K<sub>9</sub>BaCo<sub>3</sub>O<sub>10</sub> possesses an ML-estimated fundamental gap of 1.4 eV.
As5Pt2 possesses an ML-estimated fundamental gap of 0.28 eV.
P2<sub>1</sub>/c EuGeSe<sub>2</sub> possesses an ML-estimated fundamental gap of 1.2 eV.
Al<sub>1.7</sub>Ga<sub>0.3</sub>O<sub>3</sub> possesses an ML-estimated fundamental gap of 7.2 eV.
HoCr0.72Fe0.28O3 possesses an ML-estimated fundamental gap of 2.3 eV.
Cs<sub>2</sub>AgAsO<sub>4</sub> possesses an ML-estimated fundamental gap of 3.3 eV.